A fitted model's guesses:

| Formula | Space group | System | Method | Result |
|---|---|---|---|---|
| Ce3La2Ge4 | P2_1/c | - | ML-r2SCAN | plasma frequency 1.0 eV |
| CaBrSbF6 | P-4 | - | ML-HSE06 | electronic permittivity 2.2 |
| CrTlP2Se5S2 | P-1 | - | ML-r2SCAN+rVV10 | formation energy -0.4 eV/atom |
| Fe4MnSc | F-43m | Sc/Fe site exchange, charge: 0 | ML-r2SCAN | energy to exchange two nearby atoms 1.4 eV |
| Zr4Tl2C3 | R-3m | - | ML-r2SCAN | estimated band gap 0.0 eV |
| Au2K4SbAs | Amm2 | - | ML-r2SCAN+rVV10 | shear modulus 11 GPa |
| In8PdSn2 | P4/mmm | - | ML-r2SCAN | estimated band gap 0.0 eV |
| BeRb2SiO4 | F-43m | - | ML-r2SCAN | estimated band gap 5.3 eV |